Estimates, from a fitted model

Columns: ML-estimated band gap [eV]; ML-estimated heat conductivity [W m⁻¹ K⁻¹]; ML-estimated formation enthalpy [eV/atom]
zinc magnesium arsenide Zn0.94Mg0.06As: 1.05 1.79 -0.25
Ge0.92Sb0.08S2: 3.00 2.48 -0.41
Ho2P4S16Zn3: 2.90 1.31 -0.90
neodymium copper molybdenum oxide Nd2CuMo2O8: 1.24 2.42 -2.61
Ba3Tm2Se6: 2.27 1.09 -2.23
Au2O2Sr: 2.87 1.54 -1.26
VSb3As6O25: 3.20 4.74 -1.50
CdCu2SiTe4: 1.43 1.87 -0.24
Ag0.928K2.07Y0.9Nd0.1Br6: 3.92 0.422 -1.84
Sc0.9Bi0.1CuCa0.03O2: 3.42 3.36 -2.50
Bi2CN2O2: 2.25 1.64 -0.55
B0.95C0.05N: 5.78 60 -1.23
B2Cl5H6MnTe: 3.95 1.14 -0.75
CsLi2TbTe4Zn: 1.91 0.66 -1.19
P2RbS6Sb: 2.85 0.91 -0.59
Zn3AlScS6: 3.04 2.16 -1.36
Ba0.99Sr0.01HgGeSe4: 2.46 0.55 -0.94
Zn0.0003Cd4Co0.0047GeS6: 2.51 1.63 -0.68
OPZn: 1.97 4.54 -1.20
potassium bismuth telluride K9Bi13Te24: 0.53 0.76 -0.51
calcium strontium zinc nitride Ca0.96Sr0.04Zn2N2: 1.89 7.0 -0.60
AgCdIS: 2.29 0.50 -0.49
CuSiAgHgS4: 1.86 0.60 -0.46
rubidium cesium tin chloride Rb0.8Cs1.2SnCl6: 4.55 0.77 -1.76
calcium barium nitride Ca0.95Ba0.05N6 (Fddd): 4.55 4.05 0.06
Dy0.8Er0.2H8C3O10 (P21/c): 4.69 1.75 -1.44
rubidium silver niobium selenide RbAgNbSe3: 1.14 0.52 -0.88
VFe0.33Se1.98S0.02 (P-3m1): 0.48 2.18 -0.79
K2PtO3: 1.39 3.56 -1.26
MgGdAgSe3: 2.05 0.83 -1.40
barium niobium tin sulfide Ba0.95Nb2Sn0.05S6: 1.41 1.33 -1.32
CrGdO6Te: 3.01 4.57 -2.36